# Learned estimates of DFT results

LiNdO2(011) [P21/c], from the bulk band edges by ML-HSE06 (remark: 4f levels left out) => ionization energy 5.38 eV
HfNi2MoC10N12(211) [I4/mcm], from the bulk band edges by ML-HSE06 => ionization energy 6.39 eV
LuCuO2(10-11) [P63/mmc], from the bulk band edges by ML-HSE06 => ionization energy 4.03 eV
Ni3(Se2O7)(SeO4)2(001) [Cmcm], from the bulk band edges by ML-r2SCAN+U => ionization energy 7.47 eV
PbGe(PO4)2(100) [C2/c], from the bulk band edges by ML-r²SCAN => ionization energy 6.23 eV
Ca4SiN4(2-21) [P-1], from the bulk band edges by ML-r²SCAN => ionization energy 2.70 eV
ordered Cd0.75Hg0.25S(110) [Pmn21], from the bulk band edges by ML-r²SCAN => ionization energy 6.14 eV
Mg16Te2Se13S [P63/mmc], (0001) surface, from the bulk band edges by ML-HSE06 => ionization energy 6.01 eV
K2CsLaF6(100) [Fm-3m], from the bulk band edges by ML-r2SCAN+U => ionization energy 6.96 eV
BaYNiO4(001) [Pnma], from the bulk band edges by ML-HSE06 => ionization energy 5.22 eV
Lu2Mg3O6(10-1) [C2/m], from the bulk band edges by ML-r²SCAN => ionization energy 5.30 eV
CdBeO2(010) [Pna21], from the bulk band edges by ML-r²SCAN => ionization energy 6.19 eV
CaZnCoF6 [P4/mmm], (112) surface, from the bulk band edges by ML-HSE06 => ionization energy 7.69 eV
GeSb4S7 [P21/m], (201) surface, from the bulk band edges by ML-HSE06 => ionization energy 5.72 eV
PdGa3O5 [Cmcm], (130) surface, from the bulk band edges by ML-HSE06 => ionization energy 5.75 eV
AgMg2AlS4(001) [I-42m], from the bulk band edges by ML-HSE06 => ionization energy 7.90 eV
Mg3(PO4)2 (magnesium phosphate) [C2/c], (11-2)-oriented surface, from the bulk band edges by ML-HSE06 => ionization energy 8.59 eV
Gd6MoO12(21-34) [R-3], from the bulk band edges by ML-r²SCAN => ionization energy 5.45 eV
C11H8N4(401) [P21/m], from the bulk band edges by ML-r²SCAN => ionization energy 5.74 eV
MgCd2O3(021) [Cmcm], from the bulk band edges by ML-r²SCAN => ionization energy 5.31 eV
Y7ScS12(010) [Cc], from the bulk band edges by ML-r2SCAN+rVV10 => ionization energy 5.62 eV
NaHgF4 [Pc], (010) surface, from the bulk band edges by ML-HSE06 => ionization energy 9.25 eV
La3Si6P11 [P4bm], (100) surface, from the bulk band edges by ML-r²SCAN => ionization energy 4.86 eV
Cu3NbSe4 (copper niobium selenide) [P-43m], (110)-oriented surface, from the bulk band edges by ML-r²SCAN => ionization energy 4.78 eV